Surrogate-model predictions

[ML-estimated r2SCAN+rVV10] LaSb(100) deposited on PtS(001) (remark: this method failed a lab check: work of separation): work of separation = 0.84 J/m²
[ML-estimated r2SCAN+rVV10] cubic BN(111)A deposited on SrGeTeO6(0001): work of separation = 1.21 J/m²